- CaY4Si5O17 (space group P21/m), (010) surface, from the bulk band edges: ML-HSE06 hybrid DFT E_vac − E_VBM 7.7 eV
- monoclinic RaGe(AsO4)2 (space group C2/m), (10-1) slab, from the bulk band edges: ML-HSE06 hybrid DFT E_vac − E_VBM 9.1 eV
- monoclinic KFeGaF6 (space group C2/c), (101) slab, from the bulk band edges: ML-HSE06 hybrid DFT E_vac − E_VBM 5.6 eV
- Ba3SbAs (space group P63/mmc), (10-10) surface, from the bulk band edges: ML-HSE06 hybrid DFT E_vac − E_VBM 3.2 eV
- Ba6P3N (space group R-3), (11-20) surface, from the bulk band edges: ML-HSE06 hybrid DFT E_vac − E_VBM 2.6 eV
- monoclinic La2MoO6 (space group C2/c), (001) slab, from the bulk band edges: ML-r2SCAN meta-GGA E_vac − E_VBM 5.6 eV
- monoclinic SmTiO3I (space group C2/m), (010) slab, from the bulk band edges: ML-HSE06 hybrid DFT (remark: 4f levels left out) E_vac − E_VBM 6.6 eV
- orthorhombic Li4Ge4Sb2Te9 (space group Pmm2), (110) slab, from the bulk band edges: ML-r²SCAN+rVV10 E_vac − E_VBM 4.7 eV
- AlTaO4 (space group Cmmm), (311) surface, from the bulk band edges: ML-r2SCAN meta-GGA E_vac − E_VBM 7.6 eV
- rhombohedral InSiSe3 (space group R-3), (11-20) slab, from the bulk band edges: ML-r2SCAN meta-GGA E_vac − E_VBM 6.1 eV
- orthorhombic Gd3ScO6 (space group Cmc21), (010) slab, from the bulk band edges: ML-HSE06 hybrid DFT E_vac − E_VBM 7.1 eV
- monoclinic SiS2 (silicon disulfide) (space group P21/c), (001) slab, from the bulk band edges: ML-HSE06 hybrid DFT E_vac − E_VBM 7.3 eV
- tetragonal Zn2CuF6 (space group I4/mmm), (102) slab, from the bulk band edges: ML-HSE06 hybrid DFT E_vac − E_VBM 9.0 eV
- Mg4HgO5 (space group R3), (11-20) surface, from the bulk band edges: ML-HSE06 hybrid DFT E_vac − E_VBM 5.9 eV
- Tl3Ga3S10 (space group P-1), (101) surface, from the bulk band edges: ML-r2SCAN meta-GGA E_vac − E_VBM 5.3 eV
- monoclinic Mg2Ti3O8 (space group C2/m), (31-1) slab, from the bulk band edges: ML-HSE06 hybrid DFT E_vac − E_VBM 8.2 eV